Learned estimates of DFT results

When Cu4ThW4O16 [I41/a] is calculated with ML-r²SCAN, the lateral contraction ratio ν is 0.36.